Output of a DFT surrogate for materials that may not exist (not first-principles results)

Formula  Theory  Remark  Interface separation energy [J/m²]
bismuth(0001) in contact with delafossite-structured PdCoO2(01−12)  ML-r²SCAN+rVV10  this method failed a lab check  0.8
Mg(0001) on V-ended V2AlC(0001) (211 MAX structure)  ML-r²SCAN+rVV10  this method failed a lab check  2.8
nickel monoaluminide (110) in contact with Mg-terminated cubic perovskite-structured potassium magnesium fluoride (001)  ML-r²SCAN+rVV10  this method failed a lab check  0.5
palladium(111) in contact with berlinite-structured gallium phosphate (01−12)  ML-r²SCAN+rVV10  this method failed a lab check  0.9